HgZnSiS4 (110) in I-4, #82, from the bulk band edges by ML-r²SCAN => ionisation energy 6.90 eV